According to ML-HSE06, Zr7Zn3Ni8SnSb4 (No. 36) has an estimated VBM–CBM gap of 0.0 eV.